Predictions of a model fitted to DFT.

AlZr5In2 (space group Amm2)
functional: ML-r2SCAN
interband contribution to ε_2 at 1.5 eV: 27

PdSn2Ag15Mg6 (space group P6_3/mmc)
functional: ML-r2SCAN
spectral width of the indefinite-permittivity range: 0.00 eV